Please note that all values here are machine-learned estimates of the indicated method's results, not actual calculations or measurements. Some random noise has been added.

Our surrogate HSE06 estimate of the incremental interstitial binding energy for Ti at an interstitial site trapped by a dopant-vacancy complex of composition CV in silicon (remark: all defects neutral) is 4.1 eV.
The best-site segregation energy that surrogate r2SCAN assigns to a single C interstitial at the AuSn (relaxed from COD 1510301)/Si(110) interface (remark: an idealized interface) is -1.3 eV.
For a system consisting of one Pt atom in place of a host Ge atom paired with substitutional W on the Ge site at nearest-neighbour distance in SiGe (F-43m), the surrogate HSE06 pair binding energy (neutral charge states, negative if unbound) is 0.6 eV.
[surrogate r2SCAN] The segregation energy (energy change on moving the dopant from inside the semiconductor to its most stable interface site) for interstitial Ag at the interface of Ge(111) with an overlayer of Ag (remark: an idealized interface) is -1.1 eV.
Within the surrogate r2SCAN approximation, the segregation energy (minimum dopant energy over interface sites minus its energy within the semiconductor) for the V3Ge (relaxed from COD 1538974)/Ge(110) heterointerface hosting an interstitial B atom (remark: an idealized interface) takes the value -3.4 eV.
Within the surrogate HSE06 approximation, the defect binding energy (pair and separate parts all uncharged, positive means bound) for the Si_O substitutional defect and a single Si atom replacing Al side by side in rhombohedral LaAlO3 takes the value 2.86 eV.
The surrogate r2SCAN number for the segregation energy per atom (most stable interface position minus a position inside the semiconductor) of a substitutional Be atom at the interface between Ga and Si(110) (remark: an idealized interface) is about -0.8 eV.
The surrogate HSE06 value of the trapping energy (energy released when the neutral cluster binds one more neutral interstitial) for an interstitial Ta atom added to a vacancy decorated with two Mg on adjacent substitutional sites in Ge (Fd-3m) is 2.1 eV.
The entry for a vacant O site as a nearest neighbour of a single As atom replacing Mg in rock-salt MgO records the surrogate HSE06 defect-pair binding energy (all species neutral, positive for attraction) as about 3.0 eV.
Modelling Co at an interstitial site at the junction of amorphous TaYO4 and Si(001) (remark: an idealized interface; a learned potential made the glass) with surrogate r2SCAN, one finds that the segregation energy (best interface site versus semiconductor bulk, negative values favour pile-up) is about -0.33 eV.
When C at a site normally held by Si at an interface site in the amorphous Y0.8Ta0.2O1.7/SiGe3(001) stack (remark: an idealized interface; a learned potential made the glass) is treated with surrogate r2SCAN, the segregation energy per atom (most stable interface position minus a position inside the semiconductor) is -0.5 eV.
